# ML estimates

Task: estimate the ML-r²SCAN+rVV10 with HSE06 band edges result for the cubic Ir (111)/orthorhombic K2PtS2 (013) interface, coincidence cell 2 (remark: this method failed a lab check).
Answer: electron barrier 0.90 eV

Q: What does ML-DFT-r2SCAN give for a Co3Rh gate on SiO2 (remark: a learned potential made the glass; this method failed a lab check)?
A: The effective work function is 4.36 eV.